These calculated values have been blurred a little, so none is exact

formula  space group  case  theory  remark  binding energy (positive if they attract) (v_Hf(-2) + v_O(+2) → v_Hf–v_O(0)) [eV]
polar orthorhombic HfO2  Pca21  hafnium–oxygen divacancy (VHf–VO)  approximate HSE06  the host may rearrange around v_Hf–v_O(0); v_Hf can rearrange into a lower defect  1.76